Machine-learning estimates, not calculations

| crystal | case | functional | remark | result |
|---|---|---|---|---|
| silicon | Sn_Si substitutional defect as a nearest neighbour of an extra Mn atom between lattice sites | ML-HSE06 | shallow levels aren't counted | thermodynamic +2/+1 level above the valence band 0.34 eV |
| wurtzite ZnO | complex of Ga replacing a Zn atom and an extra, interstitial Ni atom | ML-HSE06 | shallow levels aren't counted | ε(+3/+2) − E_V 0.35 eV |